Estimated by a model fitted to DFT

Q: What does estimated r2SCAN+rVV10 give for Pd(111) on OsB2(110) (ruthenium diboride structure) (remark: this method has passed no lab check, and failed one on pairs that react)?
A: The work of separation is 3.9 J/m².

Q: What does estimated r2SCAN+rVV10 give for Ag2SiO3(001) with a Ca4P2O(001) overlayer?
A: The work of separation is 1.8 J/m².

Task: estimate the estimated r2SCAN+rVV10 result for Fe(100) with a ScPt(110) overlayer.
Answer: work of separation 3.2 J/m²

Task: estimate the estimated r2SCAN+rVV10 result for OsP2(101) with a CoGa3(001) overlayer (remark: this method failed a lab check: work of separation).
Answer: work of separation 3 J/m²

Q: What does estimated r2SCAN+rVV10 give for P6/mmm BaAg5(10-10) on P-31m Ta2N(11-2-1)?
A: The work of separation is 2.3 J/m².

Q: What does estimated r2SCAN+rVV10 give for NaBr(110) with a Mg(0001) overlayer (remark: this method failed a lab check: work of separation)?
A: The work of separation is 0.2 J/m².

Q: What does estimated r2SCAN+rVV10 give for the NiAl(110)/CaWO4(112) (scheelite type) interface (remark: this method failed a lab check: a work of adhesion's change between two substrates)?
A: The work of separation is 0.7 J/m².

Q: What does estimated r2SCAN+rVV10 give for Na(110) on WC-ended W2C(110) (ζ-Fe2N structure) (remark: this method has passed no lab check, and failed one on pairs that react)?
A: The work of separation is 1.5 J/m².

Task: estimate the estimated r2SCAN+rVV10 result for Li3Sb(100) with a PrBr3(11-20) overlayer.
Answer: work of separation 0.5 J/m²

Q: What does estimated r2SCAN+rVV10 give for InTaO4(110) with a SrO(100) overlayer?
A: The work of separation is 1 J/m².

Q: What does estimated r2SCAN+rVV10 give for P63/mcm Zr5Si3(10-10) on I4/mcm Mo5Ge3(110)?
A: The work of separation is 3.9 J/m².

Q: What does estimated r2SCAN+rVV10 give for Cu3Al(001) with a Fe3Al(100) overlayer?
A: The work of separation is 3.3 J/m².

Task: estimate the estimated r2SCAN+rVV10 result for C2/m CuNbO3(110) on P41212 TeO2(101).
Answer: work of separation 0.8 J/m²

Task: estimate the estimated r2SCAN+rVV10 result for cubic C(111) with a SrMg2As2(0001) overlayer.
Answer: work of separation 1.9 J/m²

Q: What does estimated r2SCAN+rVV10 give for GaSb(111)A with a MgAl2C2(0001) overlayer?
A: The work of separation is 0.8 J/m².

Task: estimate the estimated r2SCAN+rVV10 result for rhombohedral Ga2O3(0001) with a Ba2TiSi2O8(100) overlayer.
Answer: work of separation 1.3 J/m²